Estimated by a model fitted to DFT

ML-estimated HSE06 gives a single Cu interstitial next to N occupying one Si site in diamond cubic Si (Fd-3m) a complex binding energy for total charge 0 of 1.51 eV.